ML-r²SCAN+rVV10 gives the Li(110)/PtSn(101̄1) interface a contact potential of -1.5 eV.